# Predictions of a model fitted to DFT for materials that may not exist

When Mg6Al3Cr2Ag3S14 (P-1) (at 300 K) is calculated with ML-r2SCAN+rVV10, the isotopically pure lattice thermal conductivity is 1.38 W/(m K).
When Mg₃Ti₈Mn₄ZnO₂₄ (P2₁, No. 4) (T = 300 K) is calculated with ML-r2SCAN+U, the isotopically pure lattice thermal conductivity is 5.5 W/(m K).
We ran ML-r2SCAN+rVV10 on MgBaCd2Se4 (I-42m) and found that its average LTC at 300 K excluding isotope scattering, from r2SCAN Boltzmann transport calculations is 1.30 W/(m K).
We ran ML-r²SCAN on Sr₆HfO₈ (Fm-3m, No. 225) and found that its average LTC at 300 K excluding isotope scattering, from r2SCAN Boltzmann transport calculations is 4.7 W/(m K).
When Be₂Sn₂AsP₃ (C2, No. 5) is calculated with ML-r²SCAN, the average LTC at 300 K excluding isotope scattering, from r2SCAN Boltzmann transport calculations is 31.0 W/(m K).
We ran ML-r²SCAN on Sc₂Se₄O₁₁ (C2/c, No. 15) (T = 300 K) and found that its isotopically pure lattice thermal conductivity is 2.07 W/(m K).
We ran ML-r2SCAN+rVV10 on AgHg₂GaTe₂S₂ (Cm, No. 8) and found that its average LTC at 300 K excluding isotope scattering, from r2SCAN Boltzmann transport calculations is 0.37 W/(m K).
We ran ML-r²SCAN on MgHg₃As₁₆ (P1, No. 1) (temperature: 300) and found that its average LTC at 300 K excluding isotope scattering, from r2SCAN Boltzmann transport calculations is 0.52 W/(m K).
When KTbTe₄ (P4/nbm, No. 125) is calculated with ML-r²SCAN, the average LTC at 300 K excluding isotope scattering, from r2SCAN Boltzmann transport calculations is 1.27 W/(m K).
When LiCuGa₂S₄ (I-4, No. 82) (T = 300 K) is calculated with ML-r2SCAN+rVV10, the isotopically pure lattice thermal conductivity is 10.4 W/(m K).
We ran ML-r²SCAN on CuTcO₄ (P-1, No. 2) (T = 300 K) and found that its isotopically pure lattice thermal conductivity is 1.71 W/(m K).
We ran ML-r²SCAN on Al₆Ga₄Ge₅Se₃S₂ (Pmn2₁, No. 31) (T = 300 K) and found that its isotopically pure lattice thermal conductivity is 13.8 W/(m K).
When Ag₂MgSnS₄ (I-42m, No. 121) (T = 300 K) is calculated with ML-r²SCAN, the isotopically pure lattice thermal conductivity is 0.98 W/(m K).
When BeF₂ (P4₂/nmc, No. 137) (temperature: 300) is calculated with ML-r2SCAN+rVV10, the average LTC at 300 K excluding isotope scattering, from r2SCAN Boltzmann transport calculations is 25.2 W/(m K).
We ran ML-r²SCAN on Zn5TeSe4 (I-4m2) (at 300 K) and found that its isotopically pure lattice thermal conductivity is 11.8 W/(m K).
We ran ML-r2SCAN+rVV10 on Tl3YSb2S6 (C2/m) (at 300 K) and found that its isotopically pure lattice thermal conductivity is 0.82 W/(m K).
We ran ML-r2SCAN+rVV10 on SeSiS3 (P21/c) and found that its average LTC at 300 K excluding isotope scattering, from r2SCAN Boltzmann transport calculations is 2.35 W/(m K).
We ran ML-r2SCAN+rVV10 on Ag₂SiTe₃ (Cmc2₁, No. 36) (T = 300 K) and found that its isotopically pure lattice thermal conductivity is 0.55 W/(m K).
When C₂H₄CuN₈O₂ (P-1, No. 2) (T = 300 K) is calculated with ML-r²SCAN, the isotopically pure lattice thermal conductivity is 2.90 W/(m K).
We ran ML-r2SCAN+rVV10 on NaCu₂TaSe₄ (P-42m, No. 111) (T = 300 K) and found that its isotopically pure lattice thermal conductivity is 2.28 W/(m K).
When K₂GeS₆O₂₁ (P-3, No. 147) is calculated with ML-r²SCAN, the average LTC at 300 K excluding isotope scattering, from r2SCAN Boltzmann transport calculations is 0.83 W/(m K).
We ran ML-r2SCAN+rVV10 on Ac₄P₂Te₂S (R3, No. 146) (T = 300 K) and found that its isotopically pure lattice thermal conductivity is 3.3 W/(m K).
When YBiFe2O6 (P-1) (at 300 K) is calculated with ML-r2SCAN+U, the isotopically pure lattice thermal conductivity is 2.88 W/(m K).
When Ho₉Sc₃Al₁₅Ga₅S₁₂O₃₆ (P-1, No. 2) (T = 300 K) is calculated with ML-r²SCAN, the isotopically pure lattice thermal conductivity is 5.7 W/(m K).